Learned estimates of DFT results for possibly hypothetical materials (not simulated directly):

ML-DFT-r2SCAN run on Bi3PbTl4 in P3m1 finished: formation energy from the elements = 0.00 eV/atom
ML-r2SCAN+U run on MnIrAsO6 in P-31c finished: formation energy from the elements = -1.36 eV/atom
ML-DFT-r2SCAN run on Au8Ni4Y in I4/mmm finished: formation energy from the elements = -0.18 eV/atom
ML-DFT-r2SCAN run on Ga2Hg5S8 in I-4m2 finished: formation energy from the elements = -0.42 eV/atom